# Approximate values from a learned model for real and hypothetical materials (not calculations)

When Ba2Pd3AuBi4 (P-4m2) is calculated with ML-r2SCAN, the percentage of solar radiation absorbed by an opaque slab is 43 %.
When BaMo6Te8 (R-3, No. 148) is calculated with ML-r2SCAN+rVV10, the percentage of solar radiation absorbed by an opaque slab is 61 %.